Estimated by a model fitted to DFT

Crystal & Theory & Remark & Work of separation [J/m²] \\
\hline
nickel disilicide (111)/ScNi$_2$(111) interface & ML-r2SCAN+rVV10 & - & 3.8 \\
SiGe(110)/zinc oxide (11$\bar{2}$0) interface & ML-r2SCAN+rVV10 & - & 2 \\
tantalum monoboride (010)/La$_2$BiO$_2$(103) interface & ML-r2SCAN+rVV10 & - & 2.6 \\
P2/c ScNbO4(010) on Pnma Ca2Sn(100) & ML-r2SCAN+rVV10 & - & 1.2 \\
nickel diantimonide (101)/hafnium diboride (10$\bar{1}$1) interface & ML-r2SCAN+rVV10 & - & 2.1 \\
P6/mmm VB2(10-11) on Pnma Ni2Ge(101) & ML-r2SCAN+rVV10 & - & 3.2 \\
distrontium silicide (100)/strontium manganite (111) interface & ML-r2SCAN+rVV10 & - & 2.3 \\
Fm-3m HfO2(111) on R-3c GaF3(0001) & ML-r2SCAN+rVV10 & - & 1.3 \\
digallium pentatelluride (100)/Th$_2$N$_2$Te(101) interface & ML-r2SCAN+rVV10 & - & 0.6 \\
NbIr(101)/aluminum phosphate (0001) interface & ML-r2SCAN+rVV10 & this method failed a lab check: work of separation & 2.1 \\
gadolinium scandate (100)/lanthanum scandate (100) interface & ML-r2SCAN+rVV10 & - & 2.9 \\
AlGaAs$_2$(100) [zincblende (110)]/lithium telluride (111) interface & ML-r2SCAN+rVV10 & - & 0.5 \\
hafnium(0001) in contact with fluorite-type nickel disilicide (111) & ML-r2SCAN+rVV10 & this method has passed no lab check, and failed one on pairs that react & 3.7 \\
NbGa$_3$(001)/indium fluoride (10$\bar{1}$4) interface & ML-r2SCAN+rVV10 & this method failed a lab check: work of separation & 1.7 \\
CaZnF$_4$(001)/potassium magnesium hydride (110) interface & ML-r2SCAN+rVV10 & - & 1.1 \\
tantalum dioxide (101)/palladium(100) interface & ML-r2SCAN+rVV10 & - & 3 \\
Cu$_3$Au(111) in contact with rock salt-type tantalum carbide (001) & ML-r2SCAN+rVV10 & this method has passed no lab check, and failed one on pairs that react & 2.2 \\
TaRu(111)/PrPt$_2$(100) interface & ML-r2SCAN+rVV10 & - & 4.2 \\
TiW(110) [bcc (110)]/cadmium telluride (110) interface & ML-r2SCAN+rVV10 & this method failed a lab check: work of separation & 2 \\
Co$_2$AlSi$_2$(01$\bar{1}$1)/Pd$_3$Sn(110) interface & ML-r2SCAN+rVV10 & - & 3.2 \\
I4/m Nb5Te4(110) on P-3m1 Ge2Sb2Te5(0001) & ML-r2SCAN+rVV10 & this method failed a lab check: work of separation & 0.3 \\
LiGa(100)/Sb$_2$Te(0001) interface & ML-r2SCAN+rVV10 & - & 0.9 \\
Al(111) on Ta2O5(100) (B-type pentoxide structure) & ML-r2SCAN+rVV10 & this method failed a lab check: a work of adhesion's change between two substrates & 1 \\
silver(001) in contact with thortveitite-type scandium disilicate (110) & ML-r2SCAN+rVV10 & this method failed a lab check: a work of adhesion's change between two substrates & 0.6 \\
P-3m1 Ba3MgNb2O9(11-20) on Fm-3m NaCl(110) & ML-r2SCAN+rVV10 & - & 0.7 \\
rubidium fluoride (100)/RbLuSe$_2$(11$\bar{2}$0) interface & ML-r2SCAN+rVV10 & - & 0.5 \\
AgMg(110) in contact with Ti-ended orthorhombic perovskite-type calcium titanate (010) & ML-r2SCAN+rVV10 & this method failed a lab check: a work of adhesion's change between two substrates & 1.2 \\
cobalt(0001) in contact with N-ended tantalum nitride (10$\bar{1}$2) (tungsten carbide type) & ML-r2SCAN+rVV10 & this method has passed no lab check, and failed one on pairs that react & 2.8 \\
BaNbO$_3$(111)/lithium selenide (111) interface & ML-r2SCAN+rVV10 & this method failed a lab check: work of separation & 1 \\
niobium disilicide (0001)/SrPd$_2$(111) interface & ML-r2SCAN+rVV10 & - & 2.4 \\
molybdenum diselenide (0001)/TlAgTe(101) interface & ML-r2SCAN+rVV10 & - & 0.3 \\
trinickel diselenide (10$\bar{1}$1)/Pt$_2$Ge$_3$(100) interface & ML-r2SCAN+rVV10 & - & 1.6 \\